Estimated by a model fitted to DFT

zinc-blende GaAs in F-43m, nearest-neighbor pair of a nitrogen atom at an interstitial site and sulfur replacing an arsenic atom by estimated HSE06 → reaction energy gain for S_As(+1) + N_i(0) → S_As–N_i(+1) 0.24 eV
zinc-blende InP in F-43m, B on the In site next to Se substituting for P by ML-estimated HSE06 → binding energy of the neutral pair 0 eV